Throughout this document, values are a machine-learned model's estimates of what the named functional would produce, not calculations or measurements. Some random noise has been added.

What does ML-r2SCAN give for the interface segregation energy (referenced to the dopant inside the semiconductor, negative if the best interface site attracts it) of a single C interstitial at the Au2Ga (relaxed from COD 1510410)/Ge(001) interface (remark: an idealized interface)? -2.2 eV.
In the ML-HSE06 description of Al occupying one Si site and the Pd interstitial in adjacent positions in the SiGe (F-43m) lattice, the binding energy (energy released when two neutral defects form a neutral pair) is 1.4 eV.
Note on the first-neighbour pair formed by the Cu_Te substitutional defect and an extra Sc atom on the monolayer in monolayer MoTe2: binding energy (energy released when two neutral defects form a neutral pair) with ML-HSE06 is about 1.29 eV.
For a system consisting of Se on a host lattice site at the junction of HfRu and Si(110) (remark: an idealized interface), the ML-r2SCAN segregation energy (minimum dopant energy over interface sites minus its energy within the semiconductor) is -1.9 eV.
System: the Ta(110)/In2O3(110) (bixbyite structure) stack with 4.1 atoms of H per square nanometre between the layers (remark: this method failed a lab check: a work of adhesion's change between two substrates); functional: ML-r2SCAN+rVV10; work of adhesion (energy per area to part the interface into relaxed surfaces, leaving the impurity where the energy is lower): 2.9 J/m2.
The short answer is that the ML-HSE06 defect-pair binding energy for a complex of the Pd_i defect and the Zn_Si substitutional defect at nearest-neighbour separation in SiGe (F-43m) (remark: all defects neutral) is about 2.0 eV.
The ML-r2SCAN data give the segregation energy (dopant energy at the best interface site minus that inside the semiconductor) for the YSe/Si(001) heterointerface hosting substitutional Te (remark: an idealized interface) as -2.1 eV.
The ML-r2SCAN functional places the relaxed adhesion energy (work per area to split the interface, minimized over which surface keeps the impurity) for the Ag(001)-on-fluorite-type BaF2(111) interface carrying a sheet density of 5.1e14 O atoms per cm² (remark: not checked against measurements) at about 0.4 J/m².
The ML-HSE06 data give the trap binding energy (last interstitial only, all species neutral, positive if trapped) for the Co_i defect added to a single Te2V defect in germanium as about 2.6 eV.
Checked the ML-HSE06 defect-pair binding energy for Se at a site normally held by O paired with the Zr_i defect at nearest-neighbour distance in rutile TiO2 (remark: all defects neutral) and got 0.0 eV.
